Machine-learning estimates, not calculations

ZnTe (space group F-43m), Cd migration by the interstitial mechanism, zinc-blende, charge +2 by estimated HSE06 → migration barrier 0.57 eV
hexagonal La2O3, Co_i–Zr_La center by estimated HSE06 → binding energy (positive if they attract) (Zr_La(+1) + Co_i(+2) → Zr_La–Co_i(+3)) 0.19 eV
4H-SiC (space group P63mc), Hf on C's site next to interstitial O by ML-predicted HSE06 (remark: shallow levels aren't counted) → transition level above valence band (0/-2) 2.56 eV
diamond-cubic Ge, S_Ge–F_Ge center by ML-estimated HSE06 → binding energy (positive if they attract) (F_Ge(+1) + S_Ge(0) → F_Ge–S_Ge(+1)) 2.42 eV
alpha-Al2O3 (space group R-3c), Li_Al–Cd_Al center by ML-HSE06 → binding energy (positive if they attract) (Cd_Al(0) + Li_Al(0) → Cd_Al–Li_Al(0)) 0.78 eV
quartz-type GeO2, Ti_Ge–Mn_Ge center by ML-estimated HSE06 → binding energy (positive if they attract) (Mn_Ge(-1) + Ti_Ge(0) → Mn_Ge–Ti_Ge(-1)) 0.25 eV
bulk 2H-WS2, P interstitial migration, 1+ charge state by surrogate HSE06 → migration barrier 0.88 eV
zinc-blende ZnSe, v_Se–Ta_Zn center by ML-predicted HSE06 → binding energy (positive if they attract) (Ta_Zn(+1) + v_Se(0) → Ta_Zn–v_Se(+1)) 0.39 eV
hexagonal BN, Co interstitial migration, 2+ charge state by ML-estimated HSE06 → migration barrier 0.41 eV
monoclinic HfO2 (space group P21/c), C_O–Be_Hf center by estimated HSE06 → binding energy (positive if they attract) (Be_Hf(-2) + C_O(+4) → Be_Hf–C_O(+2)) 4.79 eV
wurtzite BeO, Li_Be–La_Be center by ML-estimated HSE06 → binding energy (positive if they attract) (La_Be(+1) + Li_Be(-1) → La_Be–Li_Be(0)) 0.75 eV
monoclinic Ga2O3, Zr_Ga–P_Ga center by surrogate HSE06 → binding energy (positive if they attract) (Fermi level at the host's own trapped hole's level) -0.52 eV
zinc-blende GaP, Co_i–La_Ga center by ML-estimated HSE06 → binding energy (positive if they attract) (La_Ga(0) + Co_i(+1) → La_Ga–Co_i(+1)) 0.22 eV
InGaZnO4 (space group P2/m), v_Zn–As_O center, atomically ordered alloy by surrogate HSE06 (remark: shallow levels aren't counted) → transition level above valence band (+5/+3) 1 eV
cuprite (Cu2O), Sn_Cu–Sn_Cu center by ML-estimated HSE06 → binding energy (positive if they attract) (Sn_Cu(0) + Sn_Cu(+1) → Sn_Cu–Sn_Cu(+1)) 0.15 eV
monoclinic ZrO2 (space group P21/c), v_O–As_O center by ML-predicted HSE06 → binding energy (positive if they attract) (As_O(+5) + v_O(+2) → As_O–v_O(+7)) -0.8 eV